Estimated by a model fitted to DFT

With surrogate r²SCAN+rVV10, we obtain for a film of fcc Co(100) on Pt3Ge2(001) a work of separation of 2.82 J/m².
Calculations on Fm-3m CaSe(100) on P4/nmm PrOBr(001) with surrogate r²SCAN+rVV10 yield a work of separation of 0.52 J/m².
Calculations on a film of LaZn5(0001) on Rh(110) with surrogate r²SCAN+rVV10 yield a work of separation of 4.15 J/m².
Calculations on In(101) on PbO(001) (litharge structure) with surrogate r²SCAN+rVV10 (remark: this method failed a lab check: a work of adhesion's change between two substrates) yield a work of separation of 0.39 J/m².
With surrogate r²SCAN+rVV10, we obtain for a film of Ba2ZnAs2(010) on GaPO4(10-12) a work of separation of 1.28 J/m².
With surrogate r²SCAN+rVV10, we obtain for a film of LaZn(111) on YMg(110) a work of separation of 1.86 J/m².
Calculations on a film of Mo3Ge(100) on Ba2PbO4(001) with surrogate r²SCAN+rVV10 (remark: this method failed a lab check: work of separation) yield a work of separation of 2.5 J/m².
With surrogate r²SCAN+rVV10, we obtain for Pm-3m TmTl(111) on Fm-3m ScSe(100) a work of separation of 1.2 J/m².
Calculations on a film of DyH2(110) on Tm(10-10) with surrogate r²SCAN+rVV10 yield a work of separation of 1.79 J/m².
With surrogate r²SCAN+rVV10, we obtain for a film of CuMnAs(100) on ScGe(010) a work of separation of 1.93 J/m².
With surrogate r²SCAN+rVV10, we obtain for a film of Sn(100) on In(110) a work of separation of 0.9 J/m².
With surrogate r²SCAN+rVV10, we obtain for a film of Sr3SnO(100) on CdF2(110) (remark: this method failed a lab check: work of separation) a work of separation of 2.23 J/m².